Estimates for ideal, clean interfaces

| formula | method | remark | work of separation [J/m2] |
|---|---|---|---|
| Sc(0001) on Pd-terminated PdCoO2(0001) (delafossite type) | ML-estimated r2SCAN+rVV10 | this method has passed no lab check, and failed one on pairs that react | 5.8 |
| bcc W(110) covered by Ru2Si(010) | ML-estimated r2SCAN+rVV10 | - | 5.5 |
| Pnma NiSi(011) on P-3m1 La2O2S(01-11) | ML-estimated r2SCAN+rVV10 | this method failed a lab check: work of separation | 1.5 |
| NdSe(100) covered by Nb3Sn(100) | ML-estimated r2SCAN+rVV10 | - | 1.8 |
| Ni2B(101) covered by Co2MnAl(111) | ML-estimated r2SCAN+rVV10 | - | 4.6 |
| Ca4As2O(001) covered by LaRu2(111) | ML-estimated r2SCAN+rVV10 | this method failed a lab check: work of separation | 1.5 |
| BaMoO3(110) covered by ThNi2(10-10) | ML-estimated r2SCAN+rVV10 | - | 2.3 |
| PrNbO4(22-1) covered by Co2AlSi2(0001) | ML-estimated r2SCAN+rVV10 | this method failed a lab check: work of separation | 1.4 |
| tetragonal BaTiO3(100) covered by InBr(010) | ML-estimated r2SCAN+rVV10 | - | 0.6 |
| Pmmn Cu3Al(001) on Im-3m Ta(100) | ML-estimated r2SCAN+rVV10 | - | 3.6 |
| Ni(100) covered by Tc(10-11) | ML-estimated r2SCAN+rVV10 | - | 5.2 |
| Ni(100) covered by ScS(100) | ML-estimated r2SCAN+rVV10 | - | 2.5 |
| HfB12(110) covered by TaB2(10-11) | ML-estimated r2SCAN+rVV10 | - | 3.4 |
| Ir(111) covered by Ta4N5(100) | ML-estimated r2SCAN+rVV10 | - | 3.8 |
| LuS(100) covered by FePd(001) | ML-estimated r2SCAN+rVV10 | - | 2.6 |
| NbAu2(10-11) covered by Cu3Sn(001) | ML-estimated r2SCAN+rVV10 | - | 2.5 |